Estimates, from a fitted model

Typical ML-estimated Debye temperature Θ_D of LaCuAsO: 450 K
Typical ML-estimated Debye temperature Θ_D of Ce3Ga2Ni2Br3: 190 K
Typical ML-estimated Debye temperature Θ_D of ZrS0.6P1.4: 470 K
Typical ML-estimated Debye temperature Θ_D of Ni4PtO6: 440 K
Typical ML-estimated Debye temperature Θ_D of CaOs2Ga2: 290 K
Typical ML-estimated Debye temperature Θ_D of AgIr3 [P63/mmc]: 360 K
Typical ML-estimated Debye temperature Θ_D of Cu3MnO: 250 K
Typical ML-estimated Debye temperature Θ_D of Mn4Pd7B6: 320 K
Typical ML-estimated Debye temperature Θ_D of Hg0.12Sn0.2Se0.8Te0.88: 170 K
Typical ML-estimated Debye temperature Θ_D of CsLi7(PbO3)2: 300 K
Typical ML-estimated Debye temperature Θ_D of GaGeAu: 250 K
Typical ML-estimated Debye temperature Θ_D of Ta2V3.4Si0.6: 370 K